Estimates, from a fitted model

# ML-estimated volume per atom [Å³]; ML-estimated θ_D [K]
Sr3Si13Rh4: 17.24 410
ZnInAlO4 (P3m1): 11.35 520
Li5GaS4: 17.03 420
orthorhombic Sc4SbS2 (Cmcm, orthorhombic): 20.2 350
Zr2FeP2: 15.85 480
Ba2As3: 31.6 210
Li9Y3HgAs6O25: 11.95 430
MgC6O4N2H4S3: 13.21 280
trigonal DyGa3Cl12 (P3112, trigonal): 29.7 150
AgS5N6K3: 21.0 210
KAu(BrO3)4: 16.05 210
BaGa4Lu2O10: 13.18 400
Er2ZnTe2S2O14 (P-1): 13.44 310
Pr2NiIrCO7: 12.15 360
Mo8N41: 14.36 280
Rb2SeO3: 21.0 200
H6MoO3P9: 15.79 290
GeTe2C10Br2O10: 19.00 190
CuGa0.2Cr0.8O2: 10.91 460
CsCdAsSe4: 32.3 140
tetragonal NiP2MoSe9 (P4/ncc, tetragonal): 24.6 180
GeBeF4: 13.87 270
Eu2MgGe2O7: 14.74 370
triclinic IrH19MnC4V2O13 (P-1, triclinic): 8.86 360